Estimated by a model fitted to DFT

Pm3̄m MgAu (100) on P4₁32 Ta₃Al₂C (100) by estimated r²SCAN+rVV10 => work of separation 3.21 J/m²
P3̄1c Ti₃O (0001) on Cmcm Hf₃AlN (010) by estimated r²SCAN+rVV10 => work of separation 4.03 J/m²
P6₃/mmc V₂AlC (0001) on Pm3̄m ErMg (100) by estimated r²SCAN+rVV10 => work of separation 3.16 J/m²
Pmmn Cu₃Al (100) on Cmcm YGe (111) by estimated r²SCAN+rVV10 => work of separation 2.2 J/m²
Fm-3m HfN(100) on Pnnm PtO2(010) by estimated r²SCAN+rVV10 (remark: this method failed a lab check: work of separation) => work of separation 4.58 J/m²
P4/mmm MnPd(101) on C2/m CoGe(100) by estimated r²SCAN+rVV10 => work of separation 3.04 J/m²
Pm-3m CuAu3(110) on I4/mmm Tb2O2Te(103) by estimated r²SCAN+rVV10 (remark: this method failed a lab check: work of separation) => work of separation 1.43 J/m²
I4/mmm In (001) on Pn3̄m SiC₂N₄ (100) by estimated r²SCAN+rVV10 (remark: this method failed a lab check: work of separation) => work of separation 0.65 J/m²
Pnma NiSi(111) on Fm-3m ErSb(100) by estimated r²SCAN+rVV10 => work of separation 2.04 J/m²
C2/m Sr₂Ru₃O₁₀ (100) on I4₁/amd Sn (100) by estimated r²SCAN+rVV10 => work of separation 1.69 J/m²
R3̄c LaCuO₃ (101̄4) on I4/mmm TiGa₃ (112) by estimated r²SCAN+rVV10 => work of separation 3.06 J/m²
Cmcm ZrSi (001) on Im3̄m Na (110) by estimated r²SCAN+rVV10 => work of separation 1.01 J/m²
Pm-3m ScRh3(111) on Pnna SnWO4(010) by estimated r²SCAN+rVV10 (remark: this method failed a lab check: work of separation) => work of separation 1.74 J/m²
Pm3̄m Ti₃InN (100) on Fm3̄m NbN (100) by estimated r²SCAN+rVV10 => work of separation 2.95 J/m²
Fm3̄m MgS (100) on Fd3̄m MgAl₂O₄ (100) by estimated r²SCAN+rVV10 => work of separation 1.3 J/m²
P6/mmm HfB₂ (101̄1) on Fd3̄m LuIr₂ (110) by estimated r²SCAN+rVV10 => work of separation 4.47 J/m²